Machine-learning estimates (not first-principles results):

Task: estimate the ML-r²SCAN, quasi-harmonic to first order result for ZnZr(PO4)2 (I-4m2).
Answer: mean linear thermal expansion coefficient at 300 K from r2SCAN 5.3 ppm/K